ML-RPBE gives the (10-10) surface of magnesium nickel aluminum silicide (Mg3NiAl9Si5) (space group P-62m) a ΔE_O (RPBE) of -1.74 eV. ML-DFT (r2SCAN) gives the (010) surface of BaCu2O3 (space group Cmc21) a valence band maximum below the vacuum level of 3.59 eV. ML-HSE06 + spin-orbit coupling predicts that the interface of AlP0.875Sb0.125 with AlAs0.625P0.375 (substrate: Si0.25Ge0.75(001)) (remark: this method failed a lab check) has a conduction band lineup (AlAs0.625P0.375 measured from AlP0.875Sb0.125) of 0.18 eV. ML-r2SCAN with hybrid band edges predicts that amorphous Tb0.7Zr0.3O1.65 on GaN (remark: a learned potential made the glass; this method failed a lab check; 4f levels left out) has a conduction band lineup (Tb0.7Zr0.3O1.65 measured from GaN) of 1.47 eV.